ML-r²SCAN gives the tetragonal Hf12Fe4SiTcIr9(102) surface (space group #82) an adsorption energy of OH calculated with the r²SCAN functional of -2.25 eV.